Estimates, from a fitted model

For each compound: ML-estimated thermal conductivity [W/(m K)]; ML-estimated enthalpy of formation ΔH_f [eV per atom]
CoTaP [Pnma], 9.3 -0.8
MnAgS2, 3.94 -0.56
HfPr2Na4Te7, 0.71 -1.3
Cs2Si2Hg3S8, 0.472 -0.8
NaNdTe2O8, 2.40 -1.9
TlBa3S4Cl, 0.73 -1.9
In7Cl5, 0.66 -0.74
Li3PSe3, 1.24 -1.0
FeHf2HO6, 3.96 -2.8
KGdCr2O8, 3.00 -2.3
IrGa5Yb, 25.5 -0.55
Cd3F2O2, 3.44 -1.8
Zn6La2P9Ga3, 2.41 -0.63
Co4TiSm, 13.6 -0.27
BBrO, 4.61 -1.7
SeF4, 1.28 -1.7
GaSbS, 3.44 -0.56
In4LiK3S8, 1.66 -1.1
Yb2Ba3SeO5, 2.29 -3.2
Hg3Ge2Te6, 0.54 -0.14
Si2Sn3Te6, 0.68 -0.22
Br2NiO2Sr2, 2.50 -2.3
MnSn3, 10.4 -0.06
CaIr0.81Rh0.19O3, 3.36 -1.9
Ir2Ca3O7, 4.76 -2.2
CsFe2S2.88O0.12, 1.98 -0.9
Sr3Sc2O5Fe2Sb2, 2.22 -2.4
CdSiSb2, 4.68 -0.03
MnTi2S6, 3.87 -1.2
CrGe0.27Si0.73Te3, 1.15 -0.30
CuF, 2.26 -1.2
Ca3GaSb3, 1.48 -0.9